gallium in silver at 450 K by ML-r²SCAN -> free energy change per solute atom on segregation from the bulk to grain boundaries -0.19 eV
barium in copper at 550 K by ML-r²SCAN -> free energy change per solute atom on segregation from the bulk to grain boundaries -2.32 eV
iridium in ruthenium at 450 K by ML-r²SCAN -> free energy change per solute atom on segregation from the bulk to grain boundaries -0.17 eV
strontium in nickel at 700 K by ML-r²SCAN -> free energy change per solute atom on segregation from the bulk to grain boundaries -2.18 eV
lithium in palladium at 900 K by ML-r²SCAN -> free energy change per solute atom on segregation from the bulk to grain boundaries 0.00 eV
thallium in copper at 900 K by ML-r²SCAN -> free energy change per solute atom on segregation from the bulk to grain boundaries -0.72 eV
antimony in copper at 700 K by ML-r²SCAN -> free energy change per solute atom on segregation from the bulk to grain boundaries -0.72 eV
thallium in silver at 850 K by ML-r²SCAN -> free energy change per solute atom on segregation from the bulk to grain boundaries -0.23 eV